Properties predicted by machine learning for possibly hypothetical materials (not calculations).

- Ba₂Rh₂PtSi in P4mm: ML-r2SCAN formation energy -0.8 eV atom⁻¹
- non-crystalline As₄₂S₅₈: ML-r2SCAN+D3 (remark: a learned potential made the glass) estimated E_g (without band tails) 2.1 eV
- Mg₁₄ZnMnO₁₆(1 1 1) slab in P4/mmm, from the bulk band edges: ML-HSE06 ionization energy 4.4 eV
- InₓAl₁₋ₓP (x = 0.6875)–GaSb heterointerface, coherently strained to (110)-oriented In₀.₂₅Ga₀.₇₅As: ML-HSE06+SOC (remark: this method failed a lab check) conduction-band offset (second layer minus the first layer) -0.1 eV